Machine-learning estimates, not calculations

Compound; Case; Functional; E_B (neutral) [eV]
m-ZrO2; C_O-Li_Zr complex; estimated HSE06; 7.8